Calculated results with some random noise added

- HfO2 (Pca21), La on Hf's site next to N on O's site: approximate HSE pair binding energy for ($\mathrm{La_{Hf}}$–$\mathrm{N_{O}}$)[+] formed from $\mathrm{La_{Hf}}$[-] + $\mathrm{N_{O}}$[2+] (energy cost of separating the pair) 1.19 eV
- θ-Al2O3 (C2/m), Ga on Al's site next to Hf on Al's site: approximate HSE pair binding energy for ($\mathrm{Ga_{Al}}$–$\mathrm{Hf_{Al}}$)[+] formed from $\mathrm{Ga_{Al}}$[0] + $\mathrm{Hf_{Al}}$[+] (energy cost of separating the pair) 0.09 eV
- beta-Si$_3$N$_4$, $\mathrm{Si_{N}}$–$\mathrm{Si_{N}}$ center: approximate HSE pair binding energy for ($\mathrm{Si_{N}}$–$\mathrm{Si_{N}}$)[2-] formed from $\mathrm{Si_{N}}$[-] + $\mathrm{Si_{N}}$[-] (energy cost of separating the pair) 0.2 eV
- wurtzite AlN (P63mc), Y on Al's site next to interstitial N: approximate HSE pair binding energy for ($\mathrm{Y_{Al}}$–$\mathrm{N_{i}}$)[+] formed from $\mathrm{Y_{Al}}$[0] + $\mathrm{N_{i}}$[+] (energy cost of separating the pair) -0.12 eV
- CuAu-I ordered InGaAs$_2$, $\mathrm{Si_{In}}$–$\mathrm{Sn_{In}}$ center, an ordered alloy: approximate HSE pair binding energy for neutral defects (energy cost of separating the pair) -0.32 eV
- h-BN (P6$_3$/mmc, no. 194), $\mathrm{V_{B}}$–$\mathrm{H_{i}}$ center: approximate HSE (remark: v_B can rearrange into a lower defect) pair binding energy for ($\mathrm{V_{B}}$–$\mathrm{H_{i}}$)[-] formed from $\mathrm{V_{B}}$[-] + $\mathrm{H_{i}}$[0] (energy cost of separating the pair) 5.44 eV
- alpha-quartz SiO$_2$ (P3$_2$21, no. 154), $\mathrm{As_{Si}}$–$\mathrm{C_{O}}$ center: approximate HSE (remark: As_Si–C_O(+4) may not be converged; As_Si–C_O can rearrange into a lower defect; the host may rearrange around As_Si–C_O(+4)) pair binding energy for ($\mathrm{As_{Si}}$–$\mathrm{C_{O}}$)[4+] formed from $\mathrm{As_{Si}}$[+] + $\mathrm{C_{O}}$[2+] + h⁺ (energy cost of separating the pair) 0.08 eV
- A-La$_2$O$_3$, $\mathrm{Y_{La}}$–$\mathrm{V_{La}}$ center: approximate HSE (remark: the host may rearrange around Y_La–v_La(0); the host may rearrange around v_La(0)) pair binding energy for Fermi level at the host's own trapped hole's level (energy cost of separating the pair) -0.11 eV
- wurtzite GaN, $\mathrm{Li_{Ga}}$–$\mathrm{Li_{Ga}}$ center: approximate HSE pair binding energy for E$_F$ at midgap (energy cost of separating the pair) -0.54 eV
- m-ZrO$_2$, $\mathrm{C_{O}}$–$\mathrm{Nb_{Zr}}$ center: approximate HSE pair binding energy for ($\mathrm{C_{O}}$–$\mathrm{Nb_{Zr}}$)[-] formed from $\mathrm{C_{O}}$[2-] + $\mathrm{Nb_{Zr}}$[+] (energy cost of separating the pair) 1.44 eV
- beta-Ga$_2$O$_3$, $\mathrm{V_{O}}$–$\mathrm{V_{O}}$ center: approximate HSE (remark: v_O–v_O(+4) has rearranged away from the named sites) pair binding energy for ($\mathrm{V_{O}}$–$\mathrm{V_{O}}$)[4+] formed from $\mathrm{V_{O}}$[2+] + $\mathrm{V_{O}}$[2+] (energy cost of separating the pair) -0.9 eV
- 3C-SiC (F-43m, no. 216), $\mathrm{N_{C}}$–$\mathrm{O_{C}}$ center: approximate HSE pair binding energy for ($\mathrm{N_{C}}$–$\mathrm{O_{C}}$)[2+] formed from $\mathrm{N_{C}}$[+] + $\mathrm{O_{C}}$[+] (energy cost of separating the pair) -0.46 eV
- wurtzite ZnO, $\mathrm{Ga_{Zn}}$–$\mathrm{Si_{Zn}}$ center: approximate HSE pair binding energy for ($\mathrm{Ga_{Zn}}$–$\mathrm{Si_{Zn}}$)[3+] formed from $\mathrm{Ga_{Zn}}$[+] + $\mathrm{Si_{Zn}}$[2+] (energy cost of separating the pair) -1.26 eV
- Si2N2O (Cmc21), B on Si's site next to a vacancy of N: approximate HSE (remark: B_Si–v_N can rearrange into a lower defect; v_N(0) can rearrange into a lower defect; v_N can rearrange into a lower defect) pair binding energy for E$_F$ at midgap (energy cost of separating the pair) 3.03 eV
- HfZrO4 (Pc), Ga on Hf's site next to Ti on Hf's site, an ordered alloy: approximate HSE (remark: the host may rearrange around Ga_Hf–Ti_Hf(+2); the host may rearrange around Ga_Hf(+1); the host may rearrange around Ti_Hf(+2)) pair binding energy for Fermi level at the host's own trapped hole's level (energy cost of separating the pair) -0.25 eV
- c-Si, $\mathrm{Zn_{Si}}$–$\mathrm{Zn_{Si}}$ center: approximate HSE pair binding energy for ($\mathrm{Zn_{Si}}$–$\mathrm{Zn_{Si}}$)[0] formed from $\mathrm{Zn_{Si}}$[0] + $\mathrm{Zn_{Si}}$[0] (energy cost of separating the pair) 1.45 eV